Ga2Sr3GeO8 in P-3m1 by ML-r2SCAN shifted to the HSE06 gap -> ordinary refractive index at 589 nm 1.85
Cs2SeI2Cl4 in I4/m by ML-r2SCAN+rVV10 shifted to the HSE06 gap -> ordinary refractive index at 589 nm 2.49
MnCo3Sr3O8 in R-3m by ML-r2SCAN+U shifted to the HSE06 gap -> ordinary refractive index at 589 nm 2.22
MnFe3Na3O8 in P43 by ML-r2SCAN+U shifted to the HSE06 gap -> ordinary refractive index at 589 nm 2.20
TiYCsCl6 in P312 by ML-r2SCAN+U+rVV10 shifted to the HSE06 gap -> ordinary refractive index at 589 nm 1.68
Al2CaSe4 in I422 by ML-r2SCAN+rVV10 shifted to the HSE06 gap -> ordinary refractive index at 589 nm 2.44
RbPuTe4 in P4/nbm by ML-r2SCAN+rVV10 shifted to the HSE06 gap -> ordinary refractive index at 589 nm 3.90
Li4Nd3BiSe8 in R-3m by ML-r2SCAN shifted to the HSE06 gap + spin-orbit coupling -> ordinary refractive index at 589 nm 3.21
SnRh2CaO6 in R3 by ML-r2SCAN shifted to the HSE06 gap -> ordinary refractive index at 589 nm 2.73
SnCu3Li2F12 in R-3m by ML-r2SCAN shifted to the HSE06 gap -> ordinary refractive index at 589 nm 1.48
AuMg8As5 in I-4 by ML-r2SCAN shifted to the HSE06 gap + spin-orbit coupling -> ordinary refractive index at 589 nm 3.93
KAg2VO4 in I-42m by ML-r2SCAN shifted to the HSE06 gap -> ordinary refractive index at 589 nm 2.15
Ca4CeZrPb2O12 in R-3 by ML-r2SCAN shifted to the HSE06 gap -> ordinary refractive index at 589 nm 2.15
CsIF6 in R-3 by ML-r2SCAN shifted to the HSE06 gap + spin-orbit coupling -> ordinary refractive index at 589 nm 1.68
InPbRbCl6 in P-31c by ML-r2SCAN+rVV10 shifted to the HSE06 gap -> ordinary refractive index at 589 nm 1.80
RbGdO2 in R-3m by ML-r2SCAN shifted to the HSE06 gap -> ordinary refractive index at 589 nm 1.92